Rough figures, taken from calculations and perturbed at random.

Checked the approximate r2SCAN meta-GGA (2−/4−) CTL above the VBM for an yttrium–gallium defect pair (Y_Zr–Ga_Hf) in HfZrO₄ (hafnium zirconium oxide) (Pc, no. 7, atomically ordered alloy) (remark: Ga_Hf–Y_Zr(-4) can rearrange into a lower defect; some electrons of Ga_Hf–Y_Zr(-4) may be the host's own; the host may rearrange around Ga_Hf–Y_Zr(-4)) and got about 4.5 eV.
What does approximate r2SCAN meta-GGA give for the (+/−) CTL above the VBM of a fluorine–titanium defect pair (Fᵢ–Ti_Si) in 4H-CSi (P6₃mc, no. 186)? 1.15 eV.
Approximate r2SCAN meta-GGA puts the (−/4−) CTL above the VBM for Sc on Hf's site next to Ta on Hf's site in HfZrO4 (Pc, an ordered alloy) (remark: some electrons of Sc_Hf–Ta_Hf(-4) may be the host's own) at 5.1 eV.
Question: For a vacancy–magnesium defect pair (V_In–Mg_Zn) in InGaZnO₄ (indium gallium zinc oxide) (P2/m, no. 10, atomically ordered alloy) (remark: the host may rearrange around Mg_Zn–v_In(0); Mg_Zn–v_In(-2) can rearrange into a lower defect; Mg_Zn–v_In can rearrange into a lower defect), what is the (0/2−) CTL above the VBM in approximate PBE0? Answer: about 1.79 eV.
As for an yttrium–titanium defect pair (Y_Al–Ti_Al) in α-Al₂O₃, the (−/2−) CTL above the VBM with approximate PBE0 comes out at 8.64 eV.
In this work, the (2+/+) CTL above the VBM for Mn on Ga's site next to interstitial Ga in wurtzite GaN (P63mc) (remark: Mn_Ga–Ga_i(+2) has rearranged away from the named sites; Mn_Ga–Ga_i(+1) has rearranged away from the named sites) at the approximate HSE06 hybrid DFT level is about 3.3 eV.
The (0/−) CTL above the VBM for an indium–copper defect pair (In_Ga–Cu_Ga) in zinc blende AsGa (F4̄3m, no. 216), according to approximate HSE06 hybrid DFT, is 0.2 eV.
In approximate HSE06 hybrid DFT, the (0/−) CTL above the VBM associated with an oxygen–tungsten defect pair (Oᵢ–W_Hf) in HfZrO₄ (hafnium zirconium oxide) (Pc, no. 7, atomically ordered alloy) is about 3.7 eV.
Within approximate PBE0, the (2+/0) CTL above the VBM for B on Be's site next to B on Be's site in wurtzite BeO (P63mc) comes to about 5.76 eV.
With exchange and correlation described by approximate r2SCAN meta-GGA, the (2+/0) CTL above the VBM for a hydrogen–zirconium defect pair (Hᵢ–Zr_Sc) in cubic O₃Sc₂ (Ia3̄, no. 206) is 2.65 eV.
Method: approximate r2SCAN meta-GGA; property: (0/−) CTL above the VBM; structure: B on Si's site next to interstitial C in diamond cubic Si (Fd-3m); value: about 1.54 eV.
Based on approximate r2SCAN meta-GGA, the (3−/4−) CTL above the VBM for substitutional tantalum on the hafnium site (Ta_Hf) in ferroelectric orthorhombic HfO₂ (remark: some electrons of Ta_Hf(-3) may be the host's own; some electrons of Ta_Hf(-4) may be the host's own) is estimated at about 4.9 eV.
If approximate HSE06 hybrid DFT is used for hydrogen at an interstitial site (Hᵢ) in corundum (Al₂O₃), the resulting (+/−) CTL above the VBM is 5.86 eV.
With the approximate r2SCAN meta-GGA functional, the (0/2−) CTL above the VBM for a vacancy–vacancy defect pair (V_Zr–V_O) in zircon (O₄SiZr) works out to 0.86 eV.
When a nitrogen–hafnium defect pair (N_O–Hf_La) in A-La₂O₃ (remark: a level of Hf_La–N_O(-1) may be missing) is treated with approximate HSE06 hybrid DFT, the (−/2−) CTL above the VBM is 4.9 eV.
Next is P on Se's site in 2H-WSe2 (P63/mmc), where approximate r2SCAN meta-GGA puts the (0/−) CTL above the VBM at -0.42 eV.
Estimated (+/0) CTL above the VBM for a magnesium–iron defect pair (Mg_Ga–Fe_Ga) in β-Ga₂O₃ (C2/m, no. 12) (approximate r2SCAN meta-GGA): about 0.7 eV.
